Compound; Method; Valence band step from the substrate to the film [eV]
MgS(100) (Fm-3m) on a MoSe2(0001) (P6_3/mmc) substrate; ML-r2SCAN+rVV10 with HSE06 band edges; -0.61